Machine-learning estimates, not calculations

crystal, symmetry, case, theory, result
3C-SiC, F-43m, complex of Ge substituting for Si and Sb at a Si site, estimated HSE06, binding energy (positive if they attract) (between neutral defects) -0.08 eV
zinc-blende GaAs, F-43m, "N in place of one As atom next to an extra, interstitial Fe atom", ML-estimated HSE06, binding energy of the pair in charge state +1 0.12 eV